* orthorhombic Sn₄Fe₃ZnAs₅ (Amm2, #38): ML-r2SCAN+rVV10 wavelength of the reflectance dip 555 nm
* hexagonal PtTi₂Ge (P6₃/mmc, #194): ML-r2SCAN wavelength of the reflectance dip 534 nm
* HfPtAl3 (Pnma): ML-r2SCAN wavelength of the reflectance dip 511 nm
* La12Ir6In (Im-3): ML-r2SCAN wavelength of the reflectance dip 459 nm
* orthorhombic Ru₂Ti (Cmcm, #63): ML-r2SCAN wavelength of the reflectance dip 564 nm
* hexagonal NiGaCo (P6̄m2, #187): ML-r2SCAN wavelength of the reflectance dip 456 nm
* trigonal Pt₂LaSrAs₂ (P3̄m1, #164): ML-r2SCAN wavelength of the reflectance dip 469 nm
* hexagonal SnTi₂N (P6₃/mmc, #194): ML-r2SCAN wavelength of the reflectance dip 620 nm
* orthorhombic Mn₃Sr₂Ge₅ (Ibam, #72): ML-r2SCAN wavelength of the reflectance dip 482 nm
* hexagonal V₃N₂ (P6₃/mmc, #194): ML-r2SCAN wavelength of the reflectance dip 555 nm
* monoclinic Mn₂CuS₄ (Cm, #8): ML-r2SCAN wavelength of the reflectance dip 550 nm
* trigonal Al₄GaY (P3̄m1, #164): ML-r2SCAN wavelength of the reflectance dip 524 nm
* cubic ZnMgLaSr (F4̄3m, #216): ML-r2SCAN wavelength of the reflectance dip 666 nm
* rhombohedral Ga₂Cu₄Sc (R3̄m, #166): ML-r2SCAN wavelength of the reflectance dip 447 nm
* tetragonal Ti₅RuMg (P4/mmm, #123): ML-r2SCAN wavelength of the reflectance dip 441 nm
* rhombohedral ZnRh₄Sc₃ (R3̄m, #166): ML-r2SCAN wavelength of the reflectance dip 423 nm
* rhombohedral Ga₂Pd₂Sr (R3̄m, #166): ML-r2SCAN wavelength of the reflectance dip 416 nm
* orthorhombic Mo₂TcHfC₃N (Pmmn, #59): ML-r2SCAN wavelength of the reflectance dip 574 nm
* tetragonal Mg₂Cu (I4/mcm, #140): ML-r2SCAN wavelength of the reflectance dip 548 nm
* In14Co3IrSe4 (R-3m): ML-r2SCAN wavelength of the reflectance dip 531 nm
* monoclinic PdMn₁₅ (Pm, #6): ML-r2SCAN wavelength of the reflectance dip 492 nm
* cubic PdBaNiHf (F4̄3m, #216): ML-r2SCAN wavelength of the reflectance dip 467 nm
* tetragonal Al₄CoLa₂Ge₂ (I4/mmm, #139): ML-r2SCAN wavelength of the reflectance dip 533 nm
* tetragonal SnPd₂Y₂ (P4/mbm, #127): ML-r2SCAN wavelength of the reflectance dip 534 nm